Q: What does ML-HSE06 + spin-orbit coupling give for the Hg$_{0.4375}$Zn$_{0.1875}$Mg$_{0.375}$S/Hg$_x$Zn$_{1-x}$Se (x = 0.125) heterojunction, pseudomorphic on GaAs(001) (remark: this method failed a lab check)?
A: The conduction band discontinuity ΔE$_c$ (positive if higher in Hg$_{0.125}$Zn$_{0.875}$Se) is 0.5 eV.

Q: What does ML-HSE06 + spin-orbit coupling give for Ge/In0.9375Al0.0625As0.5P0.5 on AlAs(110) (remark: this method failed a lab check)?
A: The conduction band discontinuity ΔE$_c$ (positive if higher in In$_{0.9375}$Al$_{0.0625}$As$_{0.5}$P$_{0.5}$) is -0.2 eV.

Task: estimate the ML-HSE06 + spin-orbit coupling result for AlAs0.0625Sb0.9375/In0.75Ga0.25As0.5625P0.4375 on InP(001) (remark: this method failed a lab check).
Answer: conduction band discontinuity ΔE$_c$ (positive if higher in In$_{0.75}$Ga$_{0.25}$As$_{0.5625}$P$_{0.4375}$) -0.8 eV

Q: What does ML-HSE06 + spin-orbit coupling give for the In$_{0.25}$Al$_{0.375}$Ga$_{0.375}$As/Zn$_x$Cd$_{1-x}$Se (x = 0.625) heterojunction, pseudomorphic on GaAs(001) (remark: this method failed a lab check)?
A: The conduction band discontinuity ΔE$_c$ (positive if higher in Zn$_{0.625}$Cd$_{0.375}$Se) is -0.4 eV.

Task: estimate the ML-HSE06 + spin-orbit coupling result for Zn0.3125Cd0.6875Se/InAs0.25P0.75 on InP(001) (remark: this method failed a lab check).
Answer: conduction band discontinuity ΔE$_c$ (positive if higher in InAs$_{0.25}$P$_{0.75}$) 0.0 eV

Q: What does ML-HSE06 + spin-orbit coupling give for the In$_x$Ga$_{1-x}$P (x = 0.5)/In$_{0.1875}$Al$_{0.5}$Ga$_{0.3125}$As heterojunction, pseudomorphic on GaAs(001) (remark: this method failed a lab check)?
A: The conduction band discontinuity ΔE$_c$ (positive if higher in In$_{0.1875}$Al$_{0.5}$Ga$_{0.3125}$As) is 0.1 eV.

Q: What does ML-HSE06 + spin-orbit coupling give for the Sn/Si$_{1-x}$Sn$_x$ (x = 0.09375) heterojunction, pseudomorphic on InP(001) (remark: this method failed a lab check)?
A: The conduction band discontinuity ΔE$_c$ (positive if higher in Si$_{0.90625}$Sn$_{0.09375}$) is -0.5 eV.

Task: estimate the ML-HSE06 + spin-orbit coupling result for the Hg$_{0.1875}$Mg$_{0.8125}$S$_{0.75}$Te$_{0.25}$/In$_{0.125}$Al$_{0.4375}$Ga$_{0.4375}$Sb heterojunction, pseudomorphic on InAs(001) (remark: this method failed a lab check).
Answer: conduction band discontinuity ΔE$_c$ (positive if higher in In$_{0.125}$Al$_{0.4375}$Ga$_{0.4375}$Sb) 0.6 eV